Machine-learning estimates, not calculations

monoclinic HfO2 in P21/c, As on Hf's site next to interstitial F
functional: estimated HSE06 hybrid DFT
pairing energy (positive means attraction) for Fermi level in the middle of the gap: 0.62 eV